Values estimated by a neural network for real and hypothetical materials:

Calculations on sillenite bismuth silicon oxide (100) deposited on rhombohedral IGZO(11-20) with ML-r²SCAN+rVV10 with HSE06 band edges yield a valence offset (film less substrate) of 0.35 eV.
With ML-r²SCAN+rVV10 with HSE06 band edges, we obtain for hexagonal molybdenum diselenide (0001) deposited on cuprite cuprous oxide (110) a valence offset (film less substrate) of -0.29 eV.
With ML-r²SCAN+rVV10 with HSE06 band edges, we obtain for CdSb-type zinc monoarsenide (010) deposited on Ruddlesden-Popper Ba₂ZrS₄(001) a valence offset (film less substrate) of 1.50 eV.
With ML-r²SCAN+rVV10 with HSE06 band edges, we obtain for tetragonal AgIn₅Se₈(001) deposited on rhombohedral AgScO₂(01-12) a valence offset (film less substrate) of 0.26 eV.
With ML-r²SCAN+rVV10 with HSE06 band edges, we obtain for orthorhombic magnesium heptaboride (011) deposited on cubic silicon(100), coincidence cell 2 a valence offset (film less substrate) of -0.42 eV.
Calculations on α-SeO₂(100) deposited on tetragonal tungsten trioxide (001) with ML-r²SCAN+rVV10 with HSE06 band edges yield a valence offset (film less substrate) of -0.71 eV.
With ML-r²SCAN+rVV10 with HSE06 band edges, we obtain for cubic cadmium selenide (110) deposited on half-Heusler niobium iron antimonide (110) a valence offset (film less substrate) of -1.25 eV.
With ML-r²SCAN+rVV10 with HSE06 band edges, we obtain for rhombohedral boron subphosphide (10-11) deposited on orthorhombic lanthanum gallate (100) a valence offset (film less substrate) of 2.49 eV.
With ML-r²SCAN+rVV10 with HSE06 band edges, we obtain for tetragonal Ba₃In₂O₆(001) deposited on orthorhombic ruthenium diantimonide (010), coincidence cell 2 a valence offset (film less substrate) of -1.21 eV.
Calculations on P21/m ZrS3(001) on Pnnm RuSb2(110), fit 2 with ML-r²SCAN+rVV10 with HSE06 band edges yield a valence offset (film less substrate) of -0.95 eV.
With ML-r²SCAN+rVV10 with HSE06 band edges, we obtain for Ia-3 Tm2O3(110) on P-62m SrP(10-10) (remark: 4f levels left out) a valence offset (film less substrate) of -3.63 eV.
With ML-r²SCAN+rVV10 with HSE06 band edges, we obtain for Immm Sr2PdO3(001) on P21/m ZrS3(001) a valence offset (film less substrate) of 0.81 eV.
Calculations on rhombohedral gallium fluoride (10-14) deposited on tetragonal PZT 50/50 (110) [perovskite (100)] with ML-r²SCAN+rVV10 with HSE06 band edges yield a valence offset (film less substrate) of -4.25 eV.
Calculations on lorándite TlAsS₂(001) deposited on cubic silicon(100) with ML-r²SCAN+rVV10 with HSE06 band edges yield a valence offset (film less substrate) of -0.50 eV.
With ML-r²SCAN+rVV10 with HSE06 band edges, we obtain for tetragonal potassium tetrafluoroaluminate (001) deposited on orthorhombic AlGaN₂(110) [wurtzite (10-10)] a valence offset (film less substrate) of -2.56 eV.
With ML-r²SCAN+rVV10 with HSE06 band edges, we obtain for P63/mmc WS2(0001) on P21/c SrNb2O6(010) a valence offset (film less substrate) of 2.34 eV.
With ML-r²SCAN+rVV10 with HSE06 band edges, we obtain for Fm-3m SrCl2(110) on Ia-3 Lu2O3(100) a valence offset (film less substrate) of -0.70 eV.
With ML-r²SCAN+rVV10 with HSE06 band edges, we obtain for cubic bismuth stannate (110) deposited on cubic zinc gallate (100) a valence offset (film less substrate) of 1.04 eV.
Calculations on orthorhombic Gd₃GaO₆(110) deposited on zinc-blende zinc telluride (100) with ML-r²SCAN+rVV10 with HSE06 band edges (remark: 4f levels left out) yield a valence offset (film less substrate) of -2.60 eV.
With ML-r²SCAN+rVV10 with HSE06 band edges, we obtain for Ia-3 La2O3(110) on R-3m Ba3Nb2O8(01-15) a valence offset (film less substrate) of 1.23 eV.
With ML-r²SCAN+rVV10 with HSE06 band edges, we obtain for anti-bixbyite magnesium phosphide (110) deposited on monoclinic lead sesquioxide (10-1) a valence offset (film less substrate) of 0.71 eV.
With ML-r²SCAN+rVV10 with HSE06 band edges, we obtain for P21 HfZrO4(001) [ferroelectric hafnia (100)] on P3221 SiO2(10-10) a valence offset (film less substrate) of 0.95 eV.
With ML-r²SCAN+rVV10 with HSE06 band edges, we obtain for F-43m CdS(110) on Pm-3m CsPbF3(100) a valence offset (film less substrate) of -0.61 eV.
Calculations on Cm AlGa3N4(010) [wurtzite (11-20)] on P42/mnm MnF2(110) with ML-r²SCAN+rVV10 with HSE06 band edges yield a valence offset (film less substrate) of -0.02 eV.